Estimates only: a machine-learned model predicted what each named method would give, and no value below is a calculation or measurement. Some random noise has been added.

Here the sequential binding energy (energy with which the preformed neutral cluster holds one further neutral interstitial) for diamond cubic Si (Fd-3m) containing the F interstitial attached to the vacancy-centred Sb4V cluster is given by surrogate HSE06 as 0.3 eV.
We report the surrogate HSE06 binding energy of the complex (neutral defects, energy released on pairing) for a defect pair of an interstitial Cr atom and the vacancy in silicon as 2.94 eV.
In the surrogate HSE06 description of a C_{i}-Mn_{Ge} pair in diamond-cubic germanium (Fd-3m, cubic), the Eb (neutral pair from neutral constituents, positive means attraction) is about 2.66 eV.
For As on Si's site next to interstitial Sc in diamond cubic Si (Fd-3m), we find the surrogate HSE06 pair binding energy (positive = bound) for neutral pair from neutral constituents to be about 0.7 eV.
The pair binding energy (neutral pair from neutral constituents, positive = bound) that surrogate HSE06 assigns to the vacancy–Ta complex (Va(Si)–Ta(i)) in Si-I is 3.0 eV.
The surrogate HSE06 value of the binding energy E_b (neutral pair from neutral constituents, positive means attraction) for a tantalum substitutional on silicon next to a rhenium substitutional on germanium in zinc-blende Si0.5Ge0.5 (No. 216, modeled as an ordered alloy) is about 2.26 eV.
Entry for a complex of an interstitial Sc atom and a substitutional Nb impurity at the Ge site in zinc-blende Si0.5Ge0.5 (an ordered alloy): surrogate HSE06 E_bind (neutral defects, > 0 is attractive) = about 1.8 eV.
Surrogate HSE06 puts the complex binding energy (neutral defects, energy released on pairing) for a complex of a Pt interstitial and a Cr substitutional (Pt_i–Cr_Ge) in diamond-cubic Ge at 1.7 eV.
Note that the surrogate HSE06 E_bind (> 0 is attractive) for neutral defects for a Ga–B defect pair (Ga_Ge–Bᵢ) in Ge is 0.9 eV.
Using surrogate HSE06, we find that the binding energy (positive if they attract) (between neutral defects) for a vanadium atom occupying a Ge lattice site adjacent to the H interstitial in zinc blende Si<sub>0.5</sub>Ge<sub>0.5</sub> (an ordered alloy) is 1.92 eV.
Surrogate HSE06 | the dopant-decorated vacancy InGa2V in α-germanium (remark: all defects neutral) | total cluster binding energy | 2.2 eV
For the complex formed when Na at an interstitial site joins a monovacancy with four B substituted in its first shell in diamond cubic Si (Fd-3m), the surrogate HSE06 capture energy (drop in energy on adding one neutral interstitial to the neutral cluster) is 3.81 eV.
Q: What is the surrogate HSE06 overall binding energy for a vacancy decorated with one Si and two Mg on adjacent substitutional sites in diamond-cubic Ge (Fd-3m) (remark: all defects neutral)? A: 2.7 eV.
The binding energy (positive if they attract) (between neutral defects) that surrogate HSE06 assigns to F on Ge's site next to Ni on Ge's site in diamond-cubic Ge (Fd-3m) is 1.42 eV.
